Machine-learning estimates, not calculations

Formula	Functional	Work of separation [J/m²]
Fd-3m TiW(100) [bcc (100)] on P63/mmc Zn(0001)	ML-estimated r2SCAN+rVV10	3
trigonal Ag2F(10-10)/rhombohedral Zr3O(10-11) junction	ML-estimated r2SCAN+rVV10	3.7